Q: What does ML-r2SCAN give for Au2 Ga1 Sc2 (P4/mbm)?
A: The bulk elastic modulus is 108 GPa.